crystal, functional, result
monoclinic ScAl₃N₄(010) [wurtzite (11-20)]/rhombohedral IrF₃(11-20), ML-r²SCAN+rVV10 with HSE06 band edges, VBO (ScAl₃N₄ relative to IrF₃) -0.83 eV
"ε-GaSe(0001)/orthorhombic Si₂N₂O(110), lattice match 2", ML-r²SCAN+rVV10 with HSE06 band edges, VBO (GaSe relative to Si₂N₂O) 1.37 eV
antiperovskite Na₃OCl(100)/trigonal Se(10-10), ML-r²SCAN+rVV10 with HSE06 band edges, VBO (Na₃OCl relative to Se) -1.17 eV
tetragonal AlGaAs₂(001) [zincblende (100)]/tetragonal MgAs₄(101), ML-r²SCAN+rVV10 with HSE06 band edges, VBO (AlGaAs₂ relative to MgAs₄) 0.07 eV
rhombohedral B₆P(01-12)/tetragonal Ga₂AsP(100) [zincblende (110)], ML-r²SCAN+rVV10 with HSE06 band edges, VBO (B₆P relative to Ga₂AsP) -1.15 eV
rhombohedral CuAlO₂(01-12)/trigonal BaMg₂Bi₂(10-11), ML-r²SCAN+rVV10 with HSE06 band edges, VBO (CuAlO₂ relative to BaMg₂Bi₂) -2.50 eV
C2/m In2Si2O7(110) on Fd-3m ZnRh2O4(100), ML-r²SCAN+rVV10 with HSE06 band edges, VBO (In₂Si₂O₇ relative to ZnRh₂O₄) -1.96 eV
"P-4m2 InGaAs2(100) [zincblende (110)] on Fd-3m Si(111), fit 2", ML-r²SCAN+rVV10 with HSE06 band edges, VBO (InGaAs₂ relative to Si) -0.04 eV